Calculated results with some random noise added

approximate HSE06 run on polar orthorhombic hafnium dioxide (Pca2_1, No. 29), magnesium dopant on a hafnium site paired with a nitrogen dopant on an oxygen site (remark: the host may rearrange around Mg_Hf–N_O(+5); Mg_Hf–N_O(+5) may not be converged) finished: transition level above valence band (+5/+3) = 1.39 eV